Predictions of a model fitted to DFT (not calculations)

ML-DD-RSH-CAM run on AgAuO2 (P21/c), Mg on O's site (remark: further charges may be stable) finished: acceptor ionization energy (0/1−) = 1.6 eV
ML-r²SCAN and PBEsol+U run on Cu2FeGeS4 (I-42m) finished: ion-clamped dielectric constant = 10
ML-r²SCAN+U and HSE06 run on YFeC2O6 (R-3, rhombohedral) finished: ion-clamped dielectric constant = 3.1
ML-r2SCAN meta-GGA run on LaSi2PPt4(103) surface (P4/nmm, tetragonal) finished: surface energy per unit area = 1.0 J m-2
ML-HSE06+SOC run on Hg0.375Cd0.125Mg0.5Te/Zn0.0625Cd0.9375Se0.125Te0.875 heterojunction (substrate: Hg0.4375Cd0.5625Te(001)) (remark: this method failed a lab check) finished: valence-band edge of Hg0.375Cd0.125Mg0.5Te above that of Zn0.0625Cd0.9375Se0.125Te0.875 = -0.1 eV
ML-r2SCAN meta-GGA run on Cd2RaAs2 (Ibca, orthorhombic), temperature: 300 finished: isotopically pure average lattice thermal conductivity at 300 K (r2SCAN, BTE) = 1.3 W m⁻¹ K⁻¹
ML-r²SCAN, from the Fermi surface run on Al6Mn6Sc (Imm2, orthorhombic) finished: average plasma frequency = 1.7 eV
ML-r2SCAN meta-GGA run on amorphous 70.1SnO2–25.3In2O3–4.5Ga2O3 (mol%) (remark: a learned potential made the glass) finished: low-frequency dielectric constant = 15